Estimated by a model fitted to DFT

Compound & Method & Remark & W_sep [J/m2] \\
\hline
rhombohedral MoB2-type MoB2 (01−12)–Cr (110) interface & surrogate r2SCAN+rVV10 & this method has passed no lab check, and failed one on pairs that react & 4.1 \\